Output of a DFT surrogate for real and hypothetical materials (not first-principles results):

formula & symmetry & functional & E_onset (direct absorption, α = 10/μm) [eV] \\
\hline
triclinic C26H20B2F8Nb8Cu & P-1 & ML-r2SCAN+rVV10 shifted to the HSE06 gap & 1.96 \\
orthorhombic SnAl4Te7 & Pmn21 & ML-r2SCAN+rVV10 shifted to the HSE06 gap & 2.78 \\
rhombohedral ZrRaO3 & R-3c & ML-r2SCAN shifted to the HSE06 gap & 5.41 \\
rhombohedral Al3Ca2Na2H15 & R3m & ML-r2SCAN shifted to the HSE06 gap & 5.36 \\
trigonal MnTlAsF6 & P3 & ML-r2SCAN+rVV10 shifted to the HSE06 gap & 5.97 \\
orthorhombic AgCeBaSe2S & Cmcm & ML-r2SCAN+rVV10 shifted to the HSE06 gap & 4.64 \\
orthorhombic LaTl2KI6 & I222 & ML-r2SCAN+rVV10 shifted to the HSE06 gap & 4.24 \\
Ca5Ni4P18 & P63/mmc & ML-r2SCAN shifted to the HSE06 gap & 1.74 \\
Sr3LaTaO7 & Aea2 & ML-r2SCAN+U shifted to the HSE06 gap & 5.81 \\
monoclinic NaTlSe2O8 & C2/m & ML-r2SCAN shifted to the HSE06 gap & 4.49 \\
orthorhombic CuNa3Te2 & Ibam & ML-r2SCAN shifted to the HSE06 gap & 3.21 \\
orthorhombic Ra5As2O2 & Ima2 & ML-r2SCAN+rVV10 shifted to the HSE06 gap & 2.34 \\
In3BiW2O9 & I41md & ML-r2SCAN+U shifted to the HSE06 gap & 2.73 \\
trigonal MgCa2H6 & P-3m1 & ML-r2SCAN shifted to the HSE06 gap & 4.55 \\
rhombohedral Sr2BaV2O8 & R-3m & ML-r2SCAN shifted to the HSE06 gap & 5.65 \\
orthorhombic In3RbO4Cl2 & Amm2 & ML-r2SCAN+rVV10 shifted to the HSE06 gap & 4.76 \\
Sr27O26Te & Fm-3m & ML-r2SCAN shifted to the HSE06 gap & 4.63 \\
orthorhombic KNaGeBe3 & Pna21 & ML-r2SCAN shifted to the HSE06 gap & 1.95 \\
La11Sb3O24 & P1 & ML-r2SCAN shifted to the HSE06 gap & 5.58 \\
triclinic V6Mg2Ca4O21 & P1 & ML-r2SCAN shifted to the HSE06 gap & 4.91 \\
monoclinic FrZn4B3O9 & P2/c & ML-r2SCAN shifted to the HSE06 gap & 6.47 \\
C14H14BeN10 & P21/c & ML-r2SCAN+rVV10 shifted to the HSE06 gap & 4.39 \\
rhombohedral LaK2RbCl6 & R3 & ML-r2SCAN shifted to the HSE06 gap+SOC & 6.78 \\
tetragonal LaRbSiTe7 & I-4 & ML-r2SCAN+rVV10 shifted to the HSE06 gap & 1.94 \\
orthorhombic HgCrKCl8 & Pca21 & ML-r2SCAN+U+rVV10 shifted to the HSE06 gap & 1.94 \\
triclinic C8H20S2P2 & P-1 & ML-r2SCAN+rVV10 shifted to the HSE06 gap & 5.32 \\
rhombohedral C15H24Cl2MgS24O8 & R3 & ML-r2SCAN+rVV10 shifted to the HSE06 gap & 4.01 \\
monoclinic C11H16Cl2O4Te & P21 & ML-r2SCAN+rVV10 shifted to the HSE06 gap & 4.77 \\
monoclinic ZnSr2F6 & P21/c & ML-r2SCAN shifted to the HSE06 gap & 9.53 \\
Cs2AuCl5 & I4mm & ML-r2SCAN+rVV10 shifted to the HSE06 gap & 1.98 \\
orthorhombic Ac2AlS5H & Cmc21 & ML-r2SCAN shifted to the HSE06 gap & 4.26 \\
Cs3KBa2Ce2O8 & I-43m & ML-r2SCAN shifted to the HSE06 gap & 4.65 \\